Estimated by a model fitted to DFT

When As interstitial migration in tetragonal titanium dioxide (P42/mnm) (rutile, q = -1) is calculated with ML-predicted HSE06, the migration barrier is 1.02 eV.
When Ag interstitial migration in cubic scandia (Ia-3) (bixbyite, q = 0) is calculated with ML-estimated r2SCAN, the migration barrier is 1.13 eV.
We ran ML-predicted HSE06 on Ni interstitial migration in cubic carbon (Fd-3m) (diamond-cubic, q = +1) and found that its migration barrier is 0.92 eV.
We ran ML-estimated r2SCAN on Zr interstitial migration in orthorhombic disilicon dinitride oxide (Cmc21) (orthorhombic, q = 0) and found that its migration barrier is 1.03 eV.